Surrogate-model predictions

Crystal & Method & Remark & Work of separation [J/m²] \\
\hline
I4/mmm TiH2(112) on Fm-3m LiBr(110) & ML-estimated r2SCAN+rVV10 & this method failed a lab check: work of separation & 0.6 \\
InGaP2 (100) [zincblende (110)] with a triiron silicide (100) overlayer & ML-estimated r2SCAN+rVV10 & this method failed a lab check: work of separation & 2.8 \\
ZrRh3 (100) with a Sc3InN (100) overlayer & ML-estimated r2SCAN+rVV10 & - & 4.3 \\
indium bismuthide (001) with a Ti3Se4 (10-10) overlayer & ML-estimated r2SCAN+rVV10 & - & 0.8 \\
zinc thiogallate (100) with a LuIr2 (100) overlayer & ML-estimated r2SCAN+rVV10 & this method failed a lab check: work of separation & 1.8 \\
F-43m AlSb(111)B on Fm-3m RaF2(111) & ML-estimated r2SCAN+rVV10 & - & 0.9 \\
aluminum (100) with a LaGa2 (0001) overlayer & ML-estimated r2SCAN+rVV10 & - & 2.1 \\
iridium (100) with a Zr3Te (100) overlayer & ML-estimated r2SCAN+rVV10 & - & 5 \\
YZn (110) with a NdCd (100) overlayer & ML-estimated r2SCAN+rVV10 & - & 2 \\
P21/m TaS3(10-2) on Pm-3m MgAg(100) & ML-estimated r2SCAN+rVV10 & - & 1.6 \\
rhombohedral copper aluminum oxide (01-12) with a barium tungstate (001) overlayer & ML-estimated r2SCAN+rVV10 & - & 1 \\
Pm-3m PdCu3(100) on P63mc MoN(10-10) & ML-estimated r2SCAN+rVV10 & - & 3.1 \\
P4/mmm MnPt(001) on F-43m InP(100) & ML-estimated r2SCAN+rVV10 & this method failed a lab check: work of separation & 2.4 \\
barium magnesium tungstate (110) with a gallium arsenide (110) overlayer & ML-estimated r2SCAN+rVV10 & - & 0.7 \\
bismuth oxide (010) with a zirconium disilicide (010) overlayer & ML-estimated r2SCAN+rVV10 & this method failed a lab check: work of separation & 1.7 \\
tetragonal molybdenum dioxide (101) with an yttrium dihydride (111) overlayer & ML-estimated r2SCAN+rVV10 & - & 2.4 \\